{"formula": "4H-SiC (0001)/Y₃Au₂ interface", "xc": "ML-r²SCAN with HSE06 band edges", "remark": "this method failed a lab check", "electron barrier [eV]": 1.18}
{"formula": "Ta₀.₈₁Y₀.₁₉O₀.₈₄N₀.₉₈ glass", "xc": "ML-r²SCAN with HSE06's shift", "remark": "a learned potential made the glass; this method failed a lab check", "predicted Tauc gap [eV]": 3.17}
{"formula": "tetragonal Sr₅As₂S₂", "sg": "P4̄m2, tetragonal", "case": "Va_S defect", "xc": "ML-DD-RSH-CAM", "remark": "further charges may be stable", "transition level above valence band (0/-1) [eV]": 2.20}
{"formula": "monoclinic AuTh₂Nb₃O₁₂ (310)", "sg": "C2/c, monoclinic", "xc": "ML-r2SCAN meta-GGA", "ionization energy [eV]": 6.13}
{"formula": "hexagonal MgB₂ (101̄1) on an orthorhombic YF₃ (010) substrate", "xc": "ML-r²SCAN+rVV10 with HSE06 band edges", "remark": "this method failed a lab check", "electron barrier [eV]": 2.84}
{"formula": "K2Co2O5", "sg": "Cmce", "xc": "ML-GW (G0W0@r²SCAN+U)", "predicted band gap [eV]": 3.04}
{"formula": "rhombohedral LiPb (112̄0) on a scheelite CaWO₄ (001) substrate", "xc": "ML-r²SCAN+rVV10 with HSE06 band edges", "remark": "this method failed a lab check", "electron barrier [eV]": 0.55}
{"formula": "amorphous SiO₂–HfO₂ dielectric stack incorporating a layer of Sr–Zr–O with cation fractions of 50% Sr and 50% Zr", "xc": "ML-r2SCAN meta-GGA", "remark": "a learned potential made the glass; this method failed a lab check; the HfO2 is largely crystalline", "threshold shift [V]": -0.695}
{"formula": "BaSr4Au2O8", "sg": "I4/mmm", "case": "neutral O vacancy, O-rich", "xc": "ML-r2SCAN meta-GGA", "formation energy [eV]": 2.33}
{"formula": "Na4NbO4", "sg": "I-42m", "xc": "ML-DFT (PBEsol)", "bulk modulus [GPa]": 37.2}
{"formula": "Cs4Ca3Sb(CO3)4TeF3", "sg": "Pmm2", "case": "(001) surface", "xc": "ML-r²SCAN+rVV10", "surface energy [J/m2]": 0.20}
{"formula": "tetragonal TlAg₂GaS₄", "sg": "I4̄, tetragonal", "xc": "ML-r2SCAN meta-GGA", "electronic permittivity": 8.1}
{"formula": "cubic ZnMnCr₄S₈", "sg": "F4̄3m, cubic", "xc": "ML-r²SCAN and r²SCAN+rVV10", "static dielectric constant": 10.9}
{"formula": "InₓGa₁₋ₓAs (x = 0.375)/ZnSe₁₋ₓTeₓ (x = 0.125) heterostructure, coherently strained to (001)-oriented GaAs", "xc": "ML-HSE06 + spin-orbit coupling", "remark": "this method failed a lab check", "hole barrier from the first layer into the second [eV]": 0.78}
{"formula": "monoclinic Sr₂In₃PaS₆", "sg": "C2/m, monoclinic", "xc": "ML-r²SCAN+rVV10", "hole mass [m_e]": 0.69}
{"formula": "rhombohedral In₂Be₃P₁₀", "sg": "R3m, rhombohedral", "xc": "ML-r2SCAN meta-GGA", "hole mass [m_e]": 0.52}